According to ML-r2SCAN, monoclinic IrPd3Pt2Rh in Cm, no. 8 has an interband contribution to ε_2 at 1 eV of 77.

According to ML-r2SCAN, tetragonal V3Rh2Sn in P4/mmm, no. 123 has an interband contribution to ε_2 at 1 eV of 40.

According to ML-r2SCAN, monoclinic Ca3Au4In2 in C2/m, no. 12 has an interband contribution to ε_2 at 1 eV of 29.

At the ML-r2SCAN+rVV10 level, tetragonal SrCu2Bi2 in I4/mmm, no. 139 shows an interband contribution to ε_2 at 1 eV of 16.

At the ML-r2SCAN level, orthorhombic Ca3Rh4Al7 in P2221, no. 17 shows an interband contribution to ε_2 at 1 eV of 40.

According to ML-r2SCAN, cubic Sr4NbB3H6 in Im-3m, no. 229 has an interband contribution to ε_2 at 1 eV of 12.

According to ML-r2SCAN, orthorhombic SrMgPt10 in Pmmm, no. 47 has an interband contribution to ε_2 at 1 eV of 48.

According to ML-r2SCAN, Mg2Tc2O7 in Pnma has an interband contribution to ε_2 at 1 eV of 7.

At the ML-r2SCAN level, tetragonal Ta4Mn in I4/mmm, no. 139 shows an interband contribution to ε_2 at 1 eV of 27.

At the ML-r2SCAN level, Pt5Sc in C2/m shows an interband contribution to ε_2 at 1 eV of 48.

At the ML-r2SCAN level, triclinic CaLu4Pt5 in P-1, no. 2 shows an interband contribution to ε_2 at 1 eV of 26.

According to ML-r2SCAN, Ta2N in C2/m has an interband contribution to ε_2 at 1 eV of 28.